Estimates, from a fitted model

For each compound: ML-estimated elastic modulus [gigapascals]; ML-estimated Debye temperature [K]; ML-estimated polycrystalline bulk modulus [GPa]
Ag3Nb: 123 252 130
NbTiPd: 151 304 170
Sn0.044C0.836Se: 13.4 146 11
Co3Cu8: 152 366 150
ReN: 444 441 340
Er2Si0.5Ge1.5O7: 190 471 170
Ti0.7Mo0.3C: 492 871 270
C2/c Ba3Na2Si3O10: 88 379 70